* Al0.875Ga0.125As0.8125P0.1875/Al0.0625Ga0.9375As0.5625Sb0.4375 heterojunction, pseudomorphic on GaAs(001): ML-HSE06 + spin-orbit coupling (remark: this method failed a lab check) E_c(Al0.0625Ga0.9375As0.5625Sb0.4375) - E_c(Al0.875Ga0.125As0.8125P0.1875) 0.2 eV
* In0.8125Ga0.1875As/In0.25Al0.75As0.75Sb0.25 on InAs(001): ML-HSE06 + spin-orbit coupling (remark: this method failed a lab check) E_c(In0.25Al0.75As0.75Sb0.25) - E_c(In0.8125Ga0.1875As) 1.0 eV
* In0.5Ga0.5As0.9375Sb0.0625/Al0.375Ga0.625As0.5625Sb0.4375 on GaAs(001): ML-HSE06 + spin-orbit coupling (remark: this method failed a lab check) E_c(Al0.375Ga0.625As0.5625Sb0.4375) - E_c(In0.5Ga0.5As0.9375Sb0.0625) 0.7 eV
* Al0.0625Ga0.9375As0.5625Sb0.4375/AlxGa1−xAs (x = 0.25) heterojunction, pseudomorphic on GaP0.9375Sb0.0625(001): ML-HSE06 + spin-orbit coupling (remark: this method failed a lab check) E_c(Al0.25Ga0.75As) - E_c(Al0.0625Ga0.9375As0.5625Sb0.4375) 0.2 eV
* Zn0.4375Cd0.5625Se/Hg0.1875Cd0.6875Mg0.125S0.875Se0.125 on CdS0.6875Se0.3125(110): ML-HSE06 + spin-orbit coupling (remark: this method failed a lab check) E_c(Hg0.1875Cd0.6875Mg0.125S0.875Se0.125) - E_c(Zn0.4375Cd0.5625Se) -0.3 eV
* AlxGa1−xAs (x = 0.125)/AlxGa1−xAs (x = 0.625) heterojunction, pseudomorphic on Ge(110): ML-HSE06 + spin-orbit coupling (remark: this method failed a lab check) E_c(Al0.625Ga0.375As) - E_c(Al0.125Ga0.875As) 0.2 eV
* MgS1−xSex (x = 0.875)/GaP heterojunction, pseudomorphic on In0.1875Al0.8125P(001): ML-HSE06 + spin-orbit coupling (remark: this method failed a lab check) E_c(GaP) - E_c(MgS0.125Se0.875) -0.1 eV
* AlxGa1−xAs (x = 0.625)/InxGa1−xAs (x = 0.5) heterojunction, pseudomorphic on In0.75Al0.25As(001): ML-HSE06 + spin-orbit coupling (remark: this method failed a lab check) E_c(In0.5Ga0.5As) - E_c(Al0.625Ga0.375As) -0.7 eV
* AlAs0.3125P0.5625Sb0.125/GaP on GaAs(001): ML-HSE06 + spin-orbit coupling (remark: this method failed a lab check) E_c(GaP) - E_c(AlAs0.3125P0.5625Sb0.125) 0.1 eV
* CdTe/Cd0.6875Mg0.3125S0.25Te0.75 heterojunction, pseudomorphic on CdTe(001): ML-HSE06 + spin-orbit coupling (remark: this method failed a lab check) E_c(Cd0.6875Mg0.3125S0.25Te0.75) - E_c(CdTe) 0.0 eV
* AlAs1−xPx (x = 0.875)/Al0.5625Ga0.4375As0.6875Sb0.3125 heterojunction, pseudomorphic on InP(110): ML-HSE06 + spin-orbit coupling (remark: this method failed a lab check) E_c(Al0.5625Ga0.4375As0.6875Sb0.3125) - E_c(AlAs0.125P0.875) 0.6 eV
* Si1−xGex (x = 0.0625)/Si1−xGex (x = 0.71875) heterojunction, pseudomorphic on Si(001): ML-HSE06 + spin-orbit coupling (remark: this method failed a lab check) E_c(Si0.28125Ge0.71875) - E_c(Si0.9375Ge0.0625) 0.2 eV